Calculated results with some random noise added

compound & space group & case & functional & remark & result \\
\hline
baddeleyite-type hafnium oxide & - & Lu$_{Hf}$-Si$_{Hf}$ & approximate HSE06 hybrid DFT & the host may rearrange around Lu_Hf–Si_Hf(+1) & transition level above valence band (+1/0) 0.54 eV \\
quartz (silica) & P3$_2$21, #154 & Sn$_{Si}$-Li$_{i}$ & approximate HSE06 hybrid DFT & the host may rearrange around Sn_Si–Li_i(-1) & transition level above valence band (0/-1) 5.16 eV \\
2H-aluminum nitride & - & Hf$_{Al}$-S$_{N}$ & approximate HSE06 hybrid DFT & at or just beyond a band edge in HSE06 & transition level above valence band (0/-1) 5.45 eV \\
wurtzite gallium nitride & P6$_3$mc, #186 & Cd$_{Ga}$-Mg$_{Ga}$ & approximate HSE06 hybrid DFT & - & transition level above valence band (0/-1) 0.23 eV \\
ordered Hf$_{0.5}$Zr$_{0.5}$O$_2$ & Pc, #7 & F$_{O}$-Si$_{Hf}$, chemically ordered alloy & approximate HSE06 hybrid DFT & some electrons of F_O–Si_Hf(-2) may be the host's own & transition level above valence band (-1/-2) 5.3 eV \\
theta-alumina & - & Ga$_{Al}$-H$_{i}$ & approximate HSE06 hybrid DFT & - & transition level above valence band (+1/-1) 4.51 eV \\
molybdenite (molybdenum disulfide) & P6$_3$/mmc, #194 & N$_{S}$-V$_{S}$ & approximate HSE06 hybrid DFT & N_S–v_S(-2) has its parts in two layers; at or just beyond a band edge in HSE06 & transition level above valence band (-1/-2) 1.62 eV \\
zinc-blende cadmium telluride & F$\bar{4}$3m, #216 & P$_{Te}$-V$_{Cd}$ & approximate HSE06 hybrid DFT & P_Te–v_Cd(+3) can rearrange into a lower defect; the host may rearrange around P_Te–v_Cd(+1); P_Te–v_Cd can rearrange into a lower defect & transition level above valence band (+3/+1) 0.58 eV \\
boron nitride & F$\bar{4}$3m, #216 & C$_{N}$ & approximate HSE06 hybrid DFT & - & transition level above valence band (+1/0) -0.41 eV \\
zinc-blende indium phosphide & F$\bar{4}$3m, #216 & P$_{In}$-Se$_{P}$ & approximate HSE06 hybrid DFT & at or just beyond a band edge in HSE06 & transition level above valence band (+3/+2) -0.02 eV \\
diamond-cubic germanium & Fd$\bar{3}$m, #227 & C$_{Ge}$-P$_{Ge}$ & approximate HSE06 hybrid DFT & - & transition level above valence band (0/-1) 0.45 eV \\
silicon-I & - & N$_{Si}$-Zn$_{Si}$ & approximate HSE06 hybrid DFT & at or just beyond a band edge in HSE06 & transition level above valence band (+1/0) 0.24 eV \\
4H-silicon carbide & P6$_3$mc, #186 & Cl$_{C}$-V$_{C}$ & approximate HSE06 hybrid DFT & Cl_C–v_C(+1) has rearranged away from the named sites & transition level above valence band (+2/+1) 1.29 eV \\